- Cs$_{5}$CuP$_{2}$ (P6$_{3}$/mmc): ML-r2SCAN + spin-orbit coupling conduction spin splitting 0.0 meV